Approximate values from a learned model for real and hypothetical materials (not simulated directly):

Pt$_3$Sn (111)–WSi$_2$N$_4$ monolayer interface by ML-r2SCAN+rVV10 -> unrelaxed work of separation 0.48 J/m²
Hf$_3$PdZn$_7$ (#11), (100) surface by an ML model of the study of adsorption in HSE06 (starting from r2SCAN's structures) -> adsorption energy of O by HSE06 -2.08 eV
Ga3CuMoRh4 (C2/m) by ML-r2SCAN -> plasma frequency 3.36 eV
amorphous Al43Na33Si13P11 oxide by ML-r2SCAN+rVV10 (remark: a learned potential made the glass) -> Young's modulus 67 GPa
Zr$_6$B$_5$ (#12), (10$\bar{1}$) surface by ML-r2SCAN -> work function 3.49 eV
tetragonal La$_2$BiO$_2$ (101)/CF$_4$ (001) (I4/mmm) by ML-r2SCAN+rVV10 with HSE06 band edges (remark: this method failed a lab check) -> electron barrier 2.01 eV
C40-structured NbSi$_2$ (0001)/In (101) interface by ML-r2SCAN+rVV10 (remark: this method failed a lab check) -> work of separation 1.95 J/m²
Ti12GaMo4Ir3 (C2) by ML-r2SCAN -> plasma frequency 2.10 eV
cubic Au (111)/tetragonal Bi$_2$O$_2$Te (103), coincidence cell 2 by ML-r2SCAN+rVV10 (remark: this method failed a lab check) -> work of separation 1.02 J/m²
V$_6$PtSb (#200), (221) surface by ML-r2SCAN -> work function 3.99 eV
bilayer MnSe by ML-r2SCAN+rVV10 (remark: this method failed a lab check) -> work of separation 0.350 J/m²
Ti/La-doped ZrO$_2$ glass (10 cation % Ti and 3 cation % La) by ML-r2SCAN+rVV10 (remark: a learned potential made the glass) -> formation energy -3.64 eV/atom